crystal; symmetry; case; method; remark; result
orthorhombic BaGeN2; Cmce; N_i center, growth conditions most conducive to defect formation; ML-r²SCAN with HSE06 band edges; further charges may be stable; formation energy (EF = Eg/2) 3.27 eV
monoclinic Sn4BaO9; C2/c; N_O center, growth conditions most conducive to defect formation; ML-r²SCAN with HSE06 band edges; further charges may be stable; formation energy (EF = Eg/2) 2.87 eV
NbKrF7; P21/c; Nb on F's site, in the growth that favours it most; ML-r²SCAN+rVV10 with HSE06 band edges; further charges may be stable; formation energy (EF = Eg/2) 5.14 eV
tetragonal Cd4MgTe5; I-4m2; As_Te center; an ML model of the study of a defect (r²SCAN+rVV10, against HSE06's band edges, with one trapped carrier's self-interaction removed); further charges may be stable; E_f(defect) at EF = (EV + EC)/2 for the most favorable chemical potentials 0.51 eV
monoclinic Mo3MgO10; P2_1/c; Fe_Mo center, growth conditions most conducive to defect formation; ML-r²SCAN with HSE06 band edges; further charges may be stable; formation energy (EF = Eg/2) 3.80 eV
AgBeGaTe3; Cm; Br on Te's site, in the growth that favours it most; ML-r²SCAN+rVV10 with HSE06 band edges; further charges may be stable; formation energy (EF = Eg/2) 1.29 eV
monoclinic AlInSe3; Cc; V_Al center, growth conditions most conducive to defect formation; ML-r²SCAN+rVV10 with HSE06 band edges; further charges may be stable; formation energy (EF = Eg/2) 1.35 eV
orthorhombic Ag3PSe4; Pmn2_1; V_Se center, growth conditions most conducive to defect formation; ML-r²SCAN with HSE06 band edges; further charges may be stable; formation energy (EF = Eg/2) 1.00 eV
orthorhombic Ca2Si; Pnma; La_Ca center, growth conditions most conducive to defect formation; ML-r²SCAN with HSE06 band edges; further charges may be stable; formation energy (EF = Eg/2) 0.02 eV
rhombohedral WSrBa2O6; R-3; Nb_W center, growth conditions most conducive to defect formation; ML-r²SCAN with HSE06 band edges; further charges may be stable; formation energy (EF = Eg/2) 0.27 eV
orthorhombic Sr3Ba2O5; Cmcm; Li_Sr center; an ML model of the study of a defect (r²SCAN+rVV10, against HSE06's band edges, with one trapped carrier's self-interaction removed); further charges may be stable; E_f(defect) at EF = (EV + EC)/2 for the most favorable chemical potentials 0.30 eV
orthorhombic PtSiSb; Pbca; Ru_i center; an ML model of the study of a defect (r²SCAN+rVV10, against HSE06's band edges); further charges may be stable; E_f(defect) at EF = (EV + EC)/2 for the most favorable chemical potentials 3.32 eV